Surrogate-model predictions

| formula | space group | case | functional | remark | result |
|---|---|---|---|---|---|
| monoclinic ZrO2 | - | Se interstitial, q = +2 | surrogate r2SCAN | - | migration barrier 2.53 eV |
| CaF2 | - | +1 state of the Cl_F–V_F complex, fluorite-type | ML-r2SCAN | - | migration barrier 1.75 eV |
| 4H-SiC | P63mc | 1NN complex of the B_Si substitutional defect with the S_Si substitutional defect | surrogate HSE06 | shallow levels aren't counted | transition level above valence band (0/-1) 2.74 eV |
| hexagonal La2O3 | - | Al on La's site next to W on La's site | ML-estimated HSE06 | shallow levels aren't counted | (-2/-3) level measured from the valence band maximum 4.75 eV |
| InGaZnO4 | P2/m | Si_In substitution next to a missing Zn atom, an ordered alloy | surrogate HSE06 | shallow levels aren't counted | +2/-1 charge-state transition energy above the VBM 0.96 eV |
| bixbyite Sc2O3 | - | substitutional Zr on the Sc site adjacent to K occupying one Sc site | ML-HSE06 | shallow levels aren't counted | transition level above valence band (+2/+1) 0.39 eV |
| zinc-blende InP | - | As substituting for In as a nearest neighbour of the Mg-on-In substitution | ML-estimated HSE06 | shallow levels aren't counted | 0/-1 thermodynamic level (from VBM) 1.15 eV |
| BN | F-43m | first-neighbour pair formed by the Na-on-B substitution and interstitial Na | ML-HSE06 | - | binding energy (positive if they attract) (between neutral defects) 6.18 eV |
| SiGe, ordered as zinc blende (the real alloy is random) | - | extra Li atom between lattice sites directly beside an interstitial Mn atom | ML-predicted HSE06 | - | binding energy (positive if they attract) (Fermi level at mid-gap) 0.02 eV |
| wurtzite GaN | - | C_N-F_i pair | surrogate HSE06 | shallow levels aren't counted | transition level above valence band (-1/-2) 1.88 eV |
| m-HfO2 | - | tungsten substituting for hafnium paired with an extra, interstitial copper atom | ML-predicted HSE06 | - | binding energy of the +1 complex 0.39 eV |
| diamond | - | substitutional Ga on the C sublattice next to a C atom at an interstitial site | ML-HSE06 | shallow levels aren't counted | energy of the 0/-1 transition above the valence band top 2.41 eV |
| ZrN | - | N-site B with an adjacent N vacancy, rock-salt | estimated r2SCAN | - | diffusion barrier 4 eV |
| corundum (Al2O3) | - | C on Al's site next to interstitial Co | ML-HSE06 | shallow levels aren't counted | E_C − ε(+1/0) 4 eV |
| wurtzite ZnO | P63mc | Sn on Zn's site next to interstitial Mn | ML-HSE06 | shallow levels aren't counted | ε(+3/+2) above the valence band maximum 1.03 eV |
| bixbyite In2O3 | - | S at an O site paired with a Fe interstitial | surrogate HSE06 | shallow levels aren't counted | E(+5/+4) − E_VBM 0.29 eV |
| wurtzite AlN | P63mc | W at an Al site paired with a N atom at an interstitial site | estimated HSE06 | - | binding energy in the neutral charge state 3.79 eV |
| diamond cubic Si | - | interstitial Cl next to interstitial Ni | ML-HSE06 | - | binding energy in the neutral charge state 0.32 eV |
| zinc-blende ZnS | - | interstitial Pt atoms in charge state 0 | ML-estimated HSE06 | - | energy barrier for diffusion (excluding formation) 0.81 eV |
| hafnon (HfSiO4) | - | magnesium at a silicon site paired with substitutional titanium on the silicon sublattice | ML-HSE06 | - | binding energy of the pair in charge state 0 0.48 eV |
| monoclinic Ga2O3 | - | 1NN complex of Nb on the Ga sublattice with a single Hf atom replacing Ga | ML-estimated HSE06 | shallow levels aren't counted | ε(+2/+1) referenced to the valence band edge 3.17 eV |
| zinc-blende AlAs | - | iron atom at an interstitial site beside a beryllium atom occupying an aluminum site | surrogate HSE06 | shallow levels aren't counted | 0/-1 charge-state transition energy above the VBM 1.55 eV |
| ZrSiO4 | I41/amd | interstitial Ag atoms in charge state +2, zircon-type | ML-predicted HSE06 | - | activation energy for migration 0.27 eV |
| HfZrO4 | Pc | Ga substituting for Hf paired with a F atom at an interstitial site, an ordered alloy | ML-HSE06 | - | energy released by the reaction Ga_Hf(0) + F_i(0) → Ga_Hf–F_i(0) 1.23 eV |